All values below are estimates from a machine-learned model of what the named method would give, not calculations or measurements. Some random noise has been added.

Based on ML-estimated r2SCAN, the interface segregation energy (referenced to the dopant inside the semiconductor, negative if the best interface site attracts it) for an interstitial S atom at the interface between V3Pd and Si(110) (remark: an idealized interface) is estimated at -1.93 eV.
Within ML-estimated r2SCAN, the interface segregation energy (referenced to the dopant inside the semiconductor, negative if the best interface site attracts it) for a single F interstitial at the VGe2 (CrSi2 type)/Si(111) interface (remark: an idealized interface) comes to about -1.8 eV.
As for As occupying one Si site sitting between the VN film and the Si(111) surface (remark: an idealized interface), the bulk-to-interface transfer energy (dopant energy at the best interface site minus that in the semiconductor) with ML-estimated r2SCAN comes out at about -0.5 eV.
The predicted dopant segregation energy (positive if the dopant prefers the semiconductor interior to every interface site) for an extra vanadium atom between lattice sites at the boundary between Ge(111) and a film of Sn (white tin) (remark: an idealized interface), using ML-estimated r2SCAN, is -2.45 eV.
The short answer is that the ML-estimated r2SCAN segregation energy (minimum dopant energy over interface sites minus its energy within the semiconductor) for an extra Zr atom between lattice sites at the plane of contact between HfGe and Si(110) (remark: an idealized interface) is -3.42 eV.
The interface segregation energy (lowest-energy interface site minus semiconductor bulk site) for the Ca/Si(001) heterointerface hosting a single Hf interstitial (remark: an idealized interface), according to ML-estimated r2SCAN, is about -1.3 eV.
For the interface segregation energy (referenced to the dopant inside the semiconductor, negative if the best interface site attracts it) for the Cu interstitial at the interface of Ni3Ge on Si(001) (remark: an idealized interface), the ML-estimated r2SCAN value is about -1.69 eV.
Checked the ML-estimated r2SCAN segregation energy per dopant atom for substitutional Mg at an interface site in the Cu/Si(001) stack (remark: an idealized interface) and got -2.14 eV.
For an extra Al atom between lattice sites in the interfacial region of ScIn3/SiGe(001) (remark: an idealized interface), we find the ML-estimated r2SCAN dopant segregation energy (best interface site relative to the semiconductor interior, negative if the interface is preferred) to be -2.29 eV.
Q: What is the ML-estimated r2SCAN interface segregation energy (referenced to the dopant inside the semiconductor, negative if the best interface site attracts it) for the As-on-Si substitution at the boundary between SiGe(001) and a film of RhSi (remark: an idealized interface)? A: -0.37 eV.
